# Machine-learning estimates for known or invented materials (not calculations)

Q: What does ML-r2SCAN meta-GGA give for Tl in Rh at 900 K?
A: The GB segregation free energy is -0.78 eV.

Q: What does ML-r2SCAN meta-GGA give for the Nb impurity in Al at T = 800 K?
A: The GB segregation free energy is -0.36 eV.

Task: estimate the ML-r2SCAN meta-GGA result for the Tl impurity in Ti at T = 550 K.
Answer: GB segregation free energy -0.34 eV

Task: estimate the ML-r2SCAN meta-GGA result for the Ta impurity in Rh at T = 650 K.
Answer: GB segregation free energy -0.18 eV

Q: What does ML-r2SCAN meta-GGA give for the Zr impurity in Al at T = 800 K?
A: The GB segregation free energy is -0.43 eV.

Task: estimate the ML-r2SCAN meta-GGA result for the O impurity in Pt at T = 600 K.
Answer: GB segregation free energy -0.52 eV

Q: What does ML-r2SCAN meta-GGA give for the Mo impurity in Ni at T = 600 K?
A: The GB segregation free energy is -0.28 eV.

Q: What does ML-r2SCAN meta-GGA give for Bi dissolved in Co (hcp) at 800 K?
A: The GB segregation free energy is -0.95 eV.

Q: What does ML-r2SCAN meta-GGA give for the Hf impurity in Cu at T = 650 K?
A: The GB segregation free energy is -0.84 eV.

Q: What does ML-r2SCAN meta-GGA give for the Pb impurity in Ag at T = 600 K?
A: The GB segregation free energy is -0.30 eV.

Task: estimate the ML-r2SCAN meta-GGA result for the Mg impurity in Ti at T = 700 K.
Answer: GB segregation free energy -0.17 eV

Q: What does ML-r2SCAN meta-GGA give for the Mo impurity in Ru at T = 550 K?
A: The GB segregation free energy is -0.16 eV.

Task: estimate the ML-r2SCAN meta-GGA result for the Mn impurity in Ta at T = 600 K.
Answer: GB segregation free energy -0.70 eV

Q: What does ML-r2SCAN meta-GGA give for Pb in Pt at 600 K?
A: The GB segregation free energy is -0.58 eV.

Q: What does ML-r2SCAN meta-GGA give for the Re impurity in W at T = 500 K?
A: The GB segregation free energy is -0.59 eV.

Task: estimate the ML-r2SCAN meta-GGA result for the La impurity in Mo at T = 550 K.
Answer: GB segregation free energy -2.16 eV

Q: What does ML-r2SCAN meta-GGA give for the Tl impurity in Ta at T = 700 K?
A: The GB segregation free energy is -0.52 eV.

Q: What does ML-r2SCAN meta-GGA give for the Na impurity in Ag at T = 800 K?
A: The GB segregation free energy is -0.24 eV.

Task: estimate the ML-r2SCAN meta-GGA result for Tc in Al at 850 K.
Answer: GB segregation free energy -0.27 eV

Task: estimate the ML-r2SCAN meta-GGA result for the Ba impurity in Al at T = 550 K.
Answer: GB segregation free energy -2.25 eV

Q: What does ML-r2SCAN meta-GGA give for the Mg impurity in Ni at T = 800 K?
A: The GB segregation free energy is -0.55 eV.

Q: What does ML-r2SCAN meta-GGA give for the Os impurity in Mo at T = 700 K?
A: The GB segregation free energy is -0.88 eV.

Q: What does ML-r2SCAN meta-GGA give for the Ru impurity in Ni at T = 450 K?
A: The GB segregation free energy is -0.23 eV.

Q: What does ML-r2SCAN meta-GGA give for the Br impurity in Ni at T = 550 K?
A: The GB segregation free energy is -1.27 eV.

Q: What does ML-r2SCAN meta-GGA give for the As impurity in Ta at T = 500 K?
A: The GB segregation free energy is -1.44 eV.

Q: What does ML-r2SCAN meta-GGA give for Pd in Ru at 900 K?
A: The GB segregation free energy is -0.37 eV.

Q: What does ML-r2SCAN meta-GGA give for the V impurity in Ta at T = 800 K?
A: The GB segregation free energy is -0.35 eV.

Task: estimate the ML-r2SCAN meta-GGA result for As in Ir at 550 K.
Answer: GB segregation free energy -1.14 eV

Q: What does ML-r2SCAN meta-GGA give for the In impurity in Pt at T = 750 K?
A: The GB segregation free energy is -0.16 eV.

Task: estimate the ML-r2SCAN meta-GGA result for the K impurity in Ag at T = 500 K.
Answer: GB segregation free energy -0.86 eV

Task: estimate the ML-r2SCAN meta-GGA result for the Os impurity in Pt at T = 500 K.
Answer: GB segregation free energy 0.01 eV

Task: estimate the ML-r2SCAN meta-GGA result for K dissolved in Co (hcp) at 700 K.
Answer: GB segregation free energy -1.73 eV